Calculated results with some random noise added

monoclinic HfO2, La on Hf's site next to W on Hf's site by approximate HSE06 -> 0/-1 level relative to the VBM 3.72 eV
ZrO2, Cu_int in the +1 charge state, tetragonal by approximate r2SCAN (remark: r2SCAN's barrier changed by -1.79 eV from the smaller supercell to the larger, so it may not be converged in the cell's size; With this defect the whole of the smaller supercell can distort from the tetragonal structure, and fall in r2SCAN by 0.7 eV; The lowest form's or the saddle's largest moves, in the smaller cell and then in HSE06, add up to over 0.8 Å, so HSE06's value is less sure) -> migration enthalpy (in all three dimensions) 1.44 eV
wurtzite GaN in P63mc, Si on Ga's site next to a vacancy of Ga by approximate HSE06 -> 0/-1 charge-state transition energy above the VBM 1.8 eV
bulk 2H-WS2, Ta_W substitutional defect in the first coordination shell of a vacancy left by a missing W atom by approximate HSE06 (remark: Ta_W–v_W(-3) may not be converged) -> complex binding energy, Ta_W(-1) + v_W(-2) → Ta_W–v_W(-3) -0.41 eV
diamond cubic Si in Fd-3m, Te on Si's site next to interstitial H by approximate HSE06 -> binding energy (positive if they attract) (between neutral defects) 1.8 eV
hexagonal La2O3, Si on the La sublattice directly beside the O monovacancy by approximate HSE06 -> binding energy (positive if they attract) (Fermi level at the host's own trapped hole's level) 0.83 eV
zinc-blende InP, interstitial Ar atoms, q = 0 by approximate HSE06 -> migration enthalpy (in all three dimensions) 1.13 eV
monoclinic Ga2O3, Cl on O's site next to F on O's site by approximate HSE06 -> binding energy of the complex formed via Cl_O(+1) + F_O(+1) → Cl_O–F_O(+2) -0.31 eV
SiGe, ordered as zinc blende (the real alloy is random), missing Ge atom beside substitutional P on the Si sublattice by approximate HSE06 (remark: P_Si–v_Ge(0) can rearrange into a lower defect; P_Si(+1) can rearrange into a lower defect; v_Ge(0) can rearrange into a lower defect) -> E_B (neutral) 2.26 eV
zinc-blende GaAs, In on Ga's site next to In on Ga's site by approximate HSE06 -> binding energy associated with In_Ga(0) + In_Ga(0) → In_Ga–In_Ga(0) 0.03 eV
4H-SiC, B in place of one C atom next to a missing Si atom by approximate HSE06 (remark: B_C–v_Si can rearrange into a lower defect; v_Si can rearrange into a lower defect) -> binding energy for B_C(+1) + v_Si(0) + 2 h⁺ → B_C–v_Si(+3) 2.76 eV
wurtzite AlN in P63mc, single Si atom replacing Al adjacent to Si occupying one Al site by approximate HSE06 -> binding energy (positive if they attract) (Si_Al(+1) + Si_Al(+1) → Si_Al–Si_Al(+2)) -0.62 eV